formula & space group & system & functional & remark & result \\
\hline
Be$_{5}$Sb$_{2}$Te$_{4}$ & I$\bar{4}$m2, #119 & interstitial H atom & an ML model of the study of a defect (r²SCAN+rVV10, against HSE06's band edges) & further charges may be stable & defect formation enthalpy at mid-gap E$_{F}$ under the growth conditions most favourable to the defect 1.6 eV \\
KYMgSeS$_{2}$ & R3m, #160 & missing Y atom, at the chemical potential limit most favorable to the defect & ML-r²SCAN+rVV10 with HSE06 band edges & further charges may be stable & defect formation energy at mid-gap 2.4 eV \\
In2Te5 & Cc & Te vacancy, in the growth that favours it most & ML-r²SCAN+rVV10 with HSE06 band edges & further charges may be stable & defect formation energy at mid-gap 0.8 eV \\
Pr$_{3}$Si$_{2}$O$_{7}$Cl$_{3}$ & P2$_{1}$, #4 & interstitial H atom & an ML model of the study of a defect (r²SCAN+rVV10, against HSE06's band edges) & further charges may be stable & defect formation enthalpy at mid-gap E$_{F}$ under the growth conditions most favourable to the defect 1.2 eV \\
Ca$_{3}$(BO$_{3}$)$_{2}$ & R$\bar{3}$c, #167 & interstitial Pt atom, at the chemical potential limit most favorable to the defect & ML-r²SCAN with HSE06 band edges & further charges may be stable & defect formation energy at mid-gap 4.8 eV \\
ordered CdTe$_{0.75}$S$_{0.25}$ & Pmn2$_{1}$, #31 & S self-interstitial, at the chemical potential limit most favorable to the defect & ML-r²SCAN+rVV10 with HSE06 band edges & further charges may be stable & defect formation energy at mid-gap 1.5 eV \\
ordered W$_{0.5}$Mo$_{0.5}$S$_{2}$ & Amm2, #38 & As substitutional on Mo, at the chemical potential limit most favorable to the defect & ML-r²SCAN+rVV10 with HSE06 band edges & further charges may be stable & defect formation energy at mid-gap 3.0 eV \\
BiSbTe$_{3}$ & R3m, #160 & As substitutional on Sb, at the chemical potential limit most favorable to the defect & ML-r²SCAN+rVV10 with HSE06 band edges & further charges may be stable & defect formation energy at mid-gap 0.2 eV \\
BeO & P6$_{3}$mc, #186 & Fe substitutional on Be, at the chemical potential limit most favorable to the defect & ML-r²SCAN with HSE06 band edges & further charges may be stable & defect formation energy at mid-gap 2.1 eV \\
ordered Cd$_{0.5}$Mg$_{0.5}$Te & P3m1, #156 & antisite Te on the Cd sublattice, at the chemical potential limit most favorable to the defect & ML-r²SCAN+rVV10 with HSE06 band edges & further charges may be stable & defect formation energy at mid-gap 1.6 eV \\
AgCuCdSiS$_{4}$ & I$\bar{4}$, #82 & vanadium substitutional on Cu, at the chemical potential limit most favorable to the defect & ML-r²SCAN with HSE06 band edges & further charges may be stable & defect formation energy at mid-gap 1.8 eV \\
Ta$_{6}$O$_{13}$(TeO$_{3}$)$_{2}$ & P6$_{3}$/m, #176 & Bi substitutional on O, at the chemical potential limit most favorable to the defect & ML-r²SCAN with HSE06 band edges & further charges may be stable & defect formation energy at mid-gap 3.1 eV \\
Zn$_{2}$As$_{2}$O$_{7}$ & C2/c, #15 & interstitial H atom, at the chemical potential limit most favorable to the defect & ML-r²SCAN with HSE06 band edges & further charges may be stable & defect formation energy at mid-gap 0.2 eV \\
BeAl2O4 & Fd-3m & interstitial Cu, in the growth that favours it most & ML-r²SCAN with HSE06 band edges & further charges may be stable & defect formation energy at mid-gap 5.9 eV \\
Y$_{3}$Mg$_{2}$AlSi$_{2}$O$_{12}$ garnet & I4$_{1}$/acd, #142 & O self-interstitial, at the chemical potential limit most favorable to the defect & ML-r²SCAN with HSE06 band edges & further charges may be stable & defect formation energy at mid-gap 2.7 eV \\
Sr$_{2}$MgSi$_{2}$O$_{7}$ & C2/c, #15 & antisite Sr on the Mg sublattice, at the chemical potential limit most favorable to the defect & ML-r²SCAN with HSE06 band edges & further charges may be stable & defect formation energy at mid-gap 1.8 eV \\